HfTiAsP (space group #8) by ML-DFT (r2SCAN) -> shear sound velocity 3.3 km s⁻¹
Ni<sub>2</sub>Ge<sub>6</sub>Ir<sub>4</sub>O<sub>23</sub> (space group #14) by ML-r²SCAN+U -> shear sound velocity 3.7 km s⁻¹
ScPd<sub>2</sub>ZnV<sub>2</sub> (space group #164) by ML-DFT (r2SCAN) -> shear sound velocity 2.4 km s⁻¹
Co<sub>4</sub>W<sub>6</sub>Au<sub>3</sub>O<sub>3</sub> (space group #47) by ML-DFT (r2SCAN) -> shear sound velocity 2.2 km s⁻¹
HfTiSb (space group #129) by ML-r²SCAN+rVV10 -> shear sound velocity 2.1 km s⁻¹
TiNiCuGa (space group #216) by ML-DFT (r2SCAN) -> shear sound velocity 2.7 km s⁻¹
BaY<sub>2</sub>CuS<sub>5</sub> (space group #140) by ML-DFT (r2SCAN) -> shear sound velocity 2.7 km s⁻¹
ZnAgAu<sub>2</sub>Ga<sub>2</sub> (space group #164) by ML-DFT (r2SCAN) -> shear sound velocity 1.2 km s⁻¹